Estimates, from a fitted model

For each compound: ML-estimated mean atomic volume [Å³]; ML-estimated isotropic shear modulus [GPa]; ML-estimated Debye temperature θ_D [K]; ML-estimated Young's modulus [GPa]; ML-estimated bulk modulus [GPa]
Sb2PF15 14.76, 9.1, 205, 21.4, 12
CaIr3O2 (calcium iridium oxide) 13.75, 72, 289, 189, 210
NaHoSe2 (sodium holmium selenide) 25.3, 26.9, 246, 66, 42
Dy2AlSi2 (dysprosium aluminum silicide) 20.0, 63, 374, 155, 90
ordered Cu2I0.5Br0.5O3 15.13, 21.1, 249, 55, 48
SrLa2NiO5 (strontium lanthanum nickel oxide) 14.38, 62, 361, 154, 120
K2RbHoV2O8 16.84, 25.7, 325, 65, 49
Rb4CrO6 (rubidium chromium oxide) (Cccm) 20.0, 10.0, 200, 26.3, 26
Nd3Li3Na9B7O21 11.80, 33.4, 457, 83, 71
intermetallic Ca6W4Sn43 (P6_3/mcm) 25.4, 26.4, 206, 70, 59
Ti0.05Zr0.95Cr5P3 (titanium zirconium chromium phosphide) 12.99, 107, 541, 261, 160
HoNaPO4F 12.01, 47.7, 458, 117, 90
MnAs1.9P0.1O7 12.53, 43.6, 442, 108, 64
P2_1/c Br9Er5F2 27.3, 13.5, 164, 35.1, 25
GaCu2CaSr2S7 21.2, 28.9, 301, 74, 59
I4/mmm HfAl8Fe4 14.25, 85, 502, 209, 140
DyZn12 15.78, 55, 355, 142, 90
P-1 ZnP4H32C4S2O20 9.19, 9.3, 329, 23.5, 19
K1.54Cu1.8Ti6.2O16 (potassium copper titanium oxide) 12.03, 56, 510, 152, 130
K7NbP4 (potassium niobium phosphide) 31.7, 9.5, 219, 24.1, 20
OsK2I4O2 31.2, 7.0, 120, 18.1, 15
intermetallic MnIn2Ir 17.39, 46.5, 240, 123, 130
intermetallic Mg2Fe25 12.43, 71, 428, 186, 140
LiSrVO4 (lithium strontium vanadium oxide) 13.36, 35.2, 422, 88, 66